K$_2$NaTlF$_6$ in Pnma by ML-r2SCAN meta-GGA -> m$_h$* 10 m_0
C$_8$H$_6$Cu$_2$I$_2$N$_2$ in P2$_1$/c by ML-r2SCAN+rVV10 -> m$_h$* 4 m_0
InMnCrO$_5$ in P2$_1$/c by ML-r2SCAN+U -> m$_h$* 3.0 m_0
RbK2LaI6 in R3 by ML-r2SCAN+rVV10 -> m$_h$* 9 m_0
ScIrH6 in R-3m by ML-r2SCAN meta-GGA -> m$_h$* 0.4 m_0
FrLaTe2 in P63/mmc by ML-r2SCAN+rVV10 -> m$_h$* 1.0 m_0
YTe$_5$AsO$_{13}$ in P-1 by ML-r2SCAN+rVV10 -> m$_h$* 3.1 m_0
Cs$_3$NdBi$_2$Se$_6$ in C2/m by ML-r2SCAN+rVV10 -> m$_h$* 1.2 m_0
Rb$_2$LiPaTe$_4$ in P2/m by ML-r2SCAN+rVV10 -> m$_h$* 1.2 m_0
Na$_5$CrBr$_8$ in Cmmm by ML-r2SCAN+U+rVV10 -> m$_h$* 5 m_0
Mg$_2$(Se$_2$O$_5$)(SeO$_3$) in P-1 by ML-r2SCAN meta-GGA -> m$_h$* 6 m_0
ordered Mg$_{0.375}$Zn$_{0.375}$Hg$_{0.25}$Te in R3 by ML-r2SCAN+rVV10 -> m$_h$* 0.7 m_0